Estimates, from a fitted model

Columns: ML-estimated atomic volume [Å³]; ML-estimated heat of formation [eV/atom]; ML-estimated thermal conductivity κ [W/m·K]
ReH8C4Br4O2 (C2/c) | 14.94 -0.42 1.5
SrCu6B6SO15 | 11.15 -1.92 1.9
Na2.94K0.06Ni2BiO6 | 11.40 -1.49 3.3
Te3Al10 | 22.7 -0.20 28
Au2PbF8 | 15.71 -1.46 0.75
SnH8Br4O4 | 15.23 -0.97 1.2
Be2Te7I6 | 36.1 -0.24 0.9
In2Se2.7Te0.3 | 29.7 -0.61 1.0
MnK4As2O8 | 16.16 -1.97 1.7
Os2As | 14.77 0.05 11
GaZr4H4Br3N2 | 15.83 -1.24 6.5
PdCuF6 | 11.93 -1.55 2.7
Al4GeC4 | 11.73 -0.15 11
AuInF4 | 14.98 -1.97 1.5
Rb2Sb4Te3Br9F23 | 22.4 -1.83 0.66
RbClO2 | 19.89 -0.83 1.4